Ba3SnS4 in I4/mmm, (100) surface, from the bulk band edges
functional: ML-HSE06
ionization potential: 3.80 eV

Ni3Bi4V6O24 in P-1, #2, (010)-oriented surface, from the bulk band edges
functional: ML-r2SCAN+U
ionization potential: 7.32 eV

CuCr2(P2O7)2 in Pna2_1, #33, (010)-oriented surface, from the bulk band edges
functional: ML-r2SCAN+U
ionization potential: 8.27 eV

BaSr2O3 in P-3m1, #164, (10-11)-oriented surface, from the bulk band edges
functional: ML-r²SCAN
ionization potential: 3.42 eV